Machine-learning estimates (not calculations).

According to ML-HSE06 + SOC, In$_{0.625}$Al$_{0.375}$As$_{0.625}$Sb$_{0.375}$/InAlP (In content 93.75%), strained to In$_{0.5625}$Ga$_{0.4375}$As (001) (remark: this method failed a lab check) has a conduction band offset E$_c$(In$_{0.9375}$Al$_{0.0625}$P) − E$_c$(In$_{0.625}$Al$_{0.375}$As$_{0.625}$Sb$_{0.375}$) of -0.14 eV. At the ML-HSE06 + SOC level, In$_{0.375}$Ga$_{0.625}$As$_{0.0625}$Sb$_{0.9375}$/GaSb, strained to InAs (001) (remark: this method failed a lab check) shows a conduction band offset E$_c$(GaSb) − E$_c$(In$_{0.375}$Ga$_{0.625}$As$_{0.0625}$Sb$_{0.9375}$) of 0.21 eV. At the ML-HSE06 + SOC level, In$_{0.4375}$Ga$_{0.5625}$As$_{0.1875}$P$_{0.8125}$/InAsP (P content 87.5%), strained to InAs (001) (remark: this method failed a lab check) shows a conduction band offset E$_c$(InAs$_{0.125}$P$_{0.875}$) − E$_c$(In$_{0.4375}$Ga$_{0.5625}$As$_{0.1875}$P$_{0.8125}$) of -0.03 eV. According to ML-HSE06 + SOC, In$_{0.875}$Al$_{0.125}$As$_{0.125}$P$_{0.875}$/InGaAs (In content 25%), strained to In$_{0.25}$Al$_{0.75}$As (001) (remark: this method failed a lab check) has a conduction band offset E$_c$(In$_{0.25}$Ga$_{0.75}$As) − E$_c$(In$_{0.875}$Al$_{0.125}$As$_{0.125}$P$_{0.875}$) of -0.29 eV. According to ML-HSE06 + SOC, InGaP (In content 50%)/InGaP (In content 31.25%), strained to In$_{0.25}$Al$_{0.75}$As$_{0.25}$P$_{0.75}$ (001) (remark: this method failed a lab check) has a conduction band offset E$_c$(In$_{0.3125}$Ga$_{0.6875}$P) − E$_c$(In$_{0.5}$Ga$_{0.5}$P) of 0.09 eV. According to ML-HSE06 + SOC, GaAsSb (Sb content 50%)/InGaP (In content 87.5%), strained to In$_{0.5}$Al$_{0.5}$As (001) (remark: this method failed a lab check) has a conduction band offset E$_c$(In$_{0.875}$Ga$_{0.125}$P) − E$_c$(GaAs$_{0.5}$Sb$_{0.5}$) of -0.15 eV. At the ML-HSE06 + SOC level, InGaP (In content 43.75%)/MgS, strained to GaAs (110) (remark: this method failed a lab check) shows a conduction band offset E$_c$(MgS) − E$_c$(In$_{0.4375}$Ga$_{0.5625}$P) of 0.43 eV. At the ML-HSE06 + SOC level, AlP/CdS on GaAs(001) (remark: this method failed a lab check) shows a conduction band offset E$_c$(CdS) − E$_c$(AlP) of -0.47 eV. At the ML-HSE06 + SOC level, MgSSe (Se content 75%)/InAsP (P content 18.75%), strained to InP (110) (remark: this method failed a lab check) shows a conduction band offset E$_c$(InAs$_{0.8125}$P$_{0.1875}$) − E$_c$(MgS$_{0.25}$Se$_{0.75}$) of -1.05 eV. According to ML-HSE06 + SOC, Si0.5Ge0.5/MgS on Ge(110) (remark: this method failed a lab check) has a conduction band offset E$_c$(MgS) − E$_c$(Si$_{0.5}$Ge$_{0.5}$) of 0.55 eV. According to ML-HSE06 + SOC, InGaP (In content 56.25%)/InAs, strained to In$_{0.6875}$Ga$_{0.3125}$As (001) (remark: this method failed a lab check) has a conduction band offset E$_c$(InAs) − E$_c$(In$_{0.5625}$Ga$_{0.4375}$P) of -0.58 eV. At the ML-HSE06 + SOC level, In0.625Ga0.375P/In0.375Ga0.625As0.25P0.75 on GaAs(001) (remark: this method failed a lab check) shows a conduction band offset E$_c$(In$_{0.375}$Ga$_{0.625}$As$_{0.25}$P$_{0.75}$) − E$_c$(In$_{0.625}$Ga$_{0.375}$P) of 0.05 eV. According to ML-HSE06 + SOC, In$_{0.6875}$Ga$_{0.3125}$As$_{0.375}$P$_{0.625}$/Al$_{0.5}$Ga$_{0.5}$As$_{0.5625}$Sb$_{0.4375}$, strained to In$_{0.25}$Ga$_{0.75}$As (001) (remark: this method failed a lab check) has a conduction band offset E$_c$(Al$_{0.5}$Ga$_{0.5}$As$_{0.5625}$Sb$_{0.4375}$) − E$_c$(In$_{0.6875}$Ga$_{0.3125}$As$_{0.375}$P$_{0.625}$) of 0.71 eV. According to ML-HSE06 + SOC, Si0.46875Ge0.5Sn0.03125/Al0.375Ga0.625As on InP(001) (remark: this method failed a lab check) has a conduction band offset E$_c$(Al$_{0.375}$Ga$_{0.625}$As) − E$_c$(Si$_{0.46875}$Ge$_{0.5}$Sn$_{0.03125}$) of 0.44 eV. According to ML-HSE06 + SOC, CdSe/GaAs on InP(001) (remark: this method failed a lab check) has a conduction band offset E$_c$(GaAs) − E$_c$(CdSe) of 0.28 eV. According to ML-HSE06 + SOC, In0.8125Ga0.1875As/InAs0.25P0.75 on InP(110) (remark: this method failed a lab check) has a conduction band offset E$_c$(InAs$_{0.25}$P$_{0.75}$) − E$_c$(In$_{0.8125}$Ga$_{0.1875}$As) of 0.28 eV. According to ML-HSE06 + SOC, In0.375Al0.1875Ga0.4375As/In0.3125Al0.6875As on InP(001) (remark: this method failed a lab check) has a conduction band offset E$_c$(In$_{0.3125}$Al$_{0.6875}$As) − E$_c$(In$_{0.375}$Al$_{0.1875}$Ga$_{0.4375}$As) of 0.55 eV. At the ML-HSE06 + SOC level, InP/SiGe (Ge content 78.125%), strained to GaAs (001) (remark: this method failed a lab check) shows a conduction band offset E$_c$(Si$_{0.21875}$Ge$_{0.78125}$) − E$_c$(InP) of 0.13 eV. According to ML-HSE06 + SOC, InAlP (In content 31.25%)/In$_{0.3125}$Ga$_{0.6875}$As$_{0.5625}$P$_{0.4375}$, strained to GaAs (110) (remark: this method failed a lab check) has a conduction band offset E$_c$(In$_{0.3125}$Ga$_{0.6875}$As$_{0.5625}$P$_{0.4375}$) − E$_c$(In$_{0.3125}$Al$_{0.6875}$P) of -0.08 eV. According to ML-HSE06 + SOC, InAlAs (In content 56.25%)/AlAsSb (Sb content 81.25%), strained to In$_{0.875}$Al$_{0.125}$As (001) (remark: this method failed a lab check) has a conduction band offset E$_c$(AlAs$_{0.1875}$Sb$_{0.8125}$) − E$_c$(In$_{0.5625}$Al$_{0.4375}$As) of 0.73 eV. According to ML-HSE06 + SOC, InGaAs (In content 87.5%)/InGaAs (In content 12.5%), strained to In$_{0.625}$Al$_{0.375}$As (001) (remark: this method failed a lab check) has a conduction band offset E$_c$(In$_{0.125}$Ga$_{0.875}$As) − E$_c$(In$_{0.875}$Ga$_{0.125}$As) of 0.24 eV. According to ML-HSE06 + SOC, SiGe (Ge content 31.25%)/SiSn (Sn content 3.125%), strained to GaAs (110) (remark: this method failed a lab check) has a conduction band offset E$_c$(Si$_{0.96875}$Sn$_{0.03125}$) − E$_c$(Si$_{0.6875}$Ge$_{0.3125}$) of -0.14 eV. At the ML-HSE06 + SOC level, GaN/CdO on GaN(10−10) (remark: this method failed a lab check) shows a conduction band offset E$_c$(CdO) − E$_c$(GaN) of -1.40 eV. According to ML-HSE06 + SOC, InGaAs (In content 56.25%)/In$_{0.75}$Al$_{0.25}$As$_{0.875}$Sb$_{0.125}$, strained to In$_{0.269}$Ga$_{0.731}$As (110) (remark: this method failed a lab check) has a conduction band offset E$_c$(In$_{0.75}$Al$_{0.25}$As$_{0.875}$Sb$_{0.125}$) − E$_c$(In$_{0.5625}$Ga$_{0.4375}$As) of 0.19 eV.